Estimates, from a fitted model

ML-estimated thermal conductivity [W/(m K)]
AlTe3Ge, 1.05
CuSc2O4, 7.1
Fe2GeS4, 2.12
LuYK2F8 (I41/a), 2.75
DyIn3Se6, 0.70
Zr0.4As0.6CoSb, 4.41
Cd3Ge2Te5.97Se0.03 (P-31c), 0.83
Ag5AlS4, 0.325
Ba3Co3Cu6Ni2Se14, 0.74
Ta2Pb3S8, 0.88
BiI0.7Br0.3, 0.55
K3GdTe2Cl2O14, 1.30
LaCr0.9Mg0.1O3, 4.35
ErSr4B3O10, 1.56
GeTlPO5, 2.21
Pt2CdCa2 (Immm), 54
AgS2, 9.1
Ag9NaS5, 0.291
Ge0.25As0.75, 14.5
Sn3CuCo4Sr, 8.2
SbCoSCl2, 1.24
MgCd2As2, 1.74
Cr1.86Ga0.14O3, 9.7
AgGaMg2O4, 5.5
Cd0.7Sr0.3F2, 1.90
Zr2Ca3Si4, 9.8
HfCoGe, 5.4
Cd2MgP2 (P-3m1), 2.30
TlBr3, 0.433
RuMnNd2O6, 2.50
Mg2Ge0.9Si0.1, 4.26
P2Cl (C2), 5.5